Approximate values from a learned model for known or invented materials (not simulated directly)

With ML-HSE06 with spin–orbit coupling, we obtain for the interface of GaSb with In0.6875Al0.3125As0.625P0.375, coherently strained to (001)-oriented In0.9375Ga0.0625P (remark: this method failed a lab check) a band offset VBM(first layer) − VBM(second layer) of 1.17 eV.

With ML-HSE06 with spin–orbit coupling, we obtain for the interface of InxGa1−xN (x = 0.1875) with AlxGa1−xN (x = 0.25), coherently strained to (0001)-oriented AlN (remark: this method failed a lab check) a band offset VBM(first layer) − VBM(second layer) of 0.51 eV.